formula & symmetry & case & method & valence band maximum below the vacuum level [eV] \\
\hline
TiPtO3 (0001) surface & P6322 & - & ML-r2SCAN meta-GGA & 5.8 \\
HfN2 & Pa-3 & (100) surface & ML-r2SCAN meta-GGA & 3.8 \\